Within ML-r²SCAN+rVV10 with HSE06 band edges, a tungsten mononitride (0001)/TaVO5(100) Schottky contact (remark: this method failed a lab check) is found to have an electron barrier height of 0.17 eV.
P-31c Ti3O(0001) on F-43m LiAlGe(110) was studied in ML-r²SCAN+rVV10 with HSE06 band edges (remark: this method failed a lab check), where its electron barrier height equals 0.12 eV.
Within ML-r²SCAN+rVV10 with HSE06 band edges, a ruthenium dioxide (110)/silicon diselenide (110) Schottky contact (remark: this method failed a lab check) is found to have an electron barrier height of 1.54 eV.
Within ML-r²SCAN+rVV10 with HSE06 band edges, Fm-3m NiSi2(111) on P42/m La2Pd2O5(100) (remark: this method failed a lab check) is found to have an electron barrier height of 0.63 eV.
Within ML-r²SCAN+rVV10 with HSE06 band edges, Fm-3m Ag(100) on R-3m LiCoO2(10-14) (remark: this method failed a lab check) is found to have an electron barrier height of 1.74 eV.
Fm-3m LaS(100) on P42/n Ag4SiO4(110) was studied in ML-r²SCAN+rVV10 with HSE06 band edges (remark: this method failed a lab check), where its electron barrier height equals 0.23 eV.
Im-3m Mo(110) on C2/m In2Si2O7(010) was studied in ML-r²SCAN+rVV10 with HSE06 band edges (remark: this method failed a lab check), where its electron barrier height equals 0.56 eV.
Within ML-r²SCAN+rVV10 with HSE06 band edges, a vanadium dihydride (111)/aluminum fluoride (11-20) Schottky contact (remark: this method failed a lab check) is found to have an electron barrier height of 2.69 eV.
Fm-3m Pt(110) on R-3m SmSI(0001) was studied in ML-r²SCAN+rVV10 with HSE06 band edges (remark: this method failed a lab check; 4f levels left out), where its electron barrier height equals 0.91 eV.
Within ML-r²SCAN+rVV10 with HSE06 band edges, P42/mnm IrO2(110) on I-42m Cu2CdSnS4(001) (remark: this method failed a lab check) is found to have an electron barrier height of 0.40 eV.
Within ML-r²SCAN+rVV10 with HSE06 band edges, Fd-3m HfW2(100) on F-43m BP(111)B (remark: this method failed a lab check) is found to have an electron barrier height of 0.90 eV.
Within ML-r²SCAN+rVV10 with HSE06 band edges, Pm-3m MgPd(110) on P4/nmm WO3(001), fit 2 (remark: this method failed a lab check) is found to have an electron barrier height of -0.79 eV.
Within ML-r²SCAN+rVV10 with HSE06 band edges, P63/mmc Cr2AlC(0001) on Fd-3m Ge(111) (remark: this method failed a lab check) is found to have an electron barrier height of 0.58 eV.
a tungsten disilicide (001)/sodium lutetium sulfide (10-14) Schottky contact was studied in ML-r²SCAN+rVV10 with HSE06 band edges (remark: this method failed a lab check), where its electron barrier height equals 1.05 eV.
Within ML-r²SCAN+rVV10 with HSE06 band edges, a gold(111)/indium antimonide (100) Schottky contact (remark: this method failed a lab check) is found to have an electron barrier height of -0.02 eV.
Within ML-r²SCAN+rVV10 with HSE06 band edges, an YMg(100)/silver indium selenide (101) Schottky contact (remark: this method failed a lab check) is found to have an electron barrier height of -0.24 eV.